Estimated by a model fitted to DFT

Formula; Space group; Case; Functional; Remark; Result
zinc-blende SiGe; F-43m; As on Ge's site next to Bi on Si's site, an ordered alloy; estimated HSE06; shallow levels aren't counted; (2+/0) transition level below the conduction band 0.6 eV
bromellite (BeO); -; Ga_Be-I_O pair; surrogate HSE06; -; binding energy of the complex (energy cost of separating the pair) for Ga_Be• + I_O•• -> (Ga_Be–I_O)••• -1.07 eV